Surrogate-model predictions

Formula, Theory, Remark, Work of separation [J/m²]
Im-3m Mo(110) on P-3m1 HfTe2(0001), ML-predicted r2SCAN+rVV10, -, 1.47
F-43m BeSe(100) on P63mc AlN(11-20), ML-predicted r2SCAN+rVV10, -, 2.09
fcc Au(111) grown on cubic In2O3(100), ML-predicted r2SCAN+rVV10, this method failed a lab check: work of separation, 1.14
hexagonal MoN(10-10) grown on cubic BaMoO3(100), ML-predicted r2SCAN+rVV10, -, 3.28
cubic TiW(110) [bcc (110)] grown on cubic AlP(110), ML-predicted r2SCAN+rVV10, this method failed a lab check: work of separation, 2.7
I4/mmm Pt2Si(112) on Pm-3m NiAl(110), ML-predicted r2SCAN+rVV10, -, 3.49
rhombohedral BaGeF6(01-12) grown on trigonal GeO2(10-11), ML-predicted r2SCAN+rVV10, -, 1.01
Pm-3n Mo3Ga(100) on P42/mnm TaO2(110), ML-predicted r2SCAN+rVV10, -, 2.46
cubic ScSe(100) grown on orthorhombic SrSnO3(001), ML-predicted r2SCAN+rVV10, this method failed a lab check: work of separation, 2.44
P21/m ZrS3(001) on P-3m1 La2O2S(0001), ML-predicted r2SCAN+rVV10, -, 0.44
hexagonal AlB2(10-11) grown on orthorhombic Te2SO7(110), ML-predicted r2SCAN+rVV10, this method failed a lab check: work of separation, 1.12
fcc Co(111) grown on L12 ScRh3(100), ML-predicted r2SCAN+rVV10, -, 4.19
I4/mcm TiSb2(110) on R-3m As(0001), ML-predicted r2SCAN+rVV10, -, 0.79
Im-3m Cr(110) on P63/mmc TiSe(10-10), ML-predicted r2SCAN+rVV10, -, 2.34
cubic LiBr(110) grown on hexagonal GaN(11-20), ML-predicted r2SCAN+rVV10, -, 0.8
hexagonal Ru(10-11) grown on monoclinic Pd7Se2(100), ML-predicted r2SCAN+rVV10, -, 3.66